monoclinic Mg₃Mn₃Cr₃Sb₆O₂₆ (C2/c, #15)
functional: ML-r²SCAN+U
remark: without LO-TO splitting
highest-frequency Γ mode without LO–TO splitting: 766 cm⁻¹

monoclinic Ta₂NO₇ (Pm, #6)
functional: ML-r2SCAN meta-GGA
remark: without LO-TO splitting
highest-frequency Γ mode without LO–TO splitting: 1384 cm⁻¹

NiAu3 (P4/mmm)
functional: ML-r2SCAN meta-GGA
remark: without LO-TO splitting
highest-frequency Γ mode without LO–TO splitting: 199 cm⁻¹

triclinic lithium metathiogermanate (Li₂GeS₃) (P-1, #2)
functional: ML-r2SCAN meta-GGA
remark: without LO-TO splitting
highest-frequency Γ mode without LO–TO splitting: 463 cm⁻¹